Surrogate-model predictions

{"formula": "orthorhombic HfO₂", "sg": "Pca2₁", "case": "complex of a substitutional Na impurity at the Hf site and a substitutional In impurity at the Hf site", "xc": "ML-estimated HSE06", "pair binding energy for neutral pair from neutral constituents (positive if bound) [eV]": 0.8}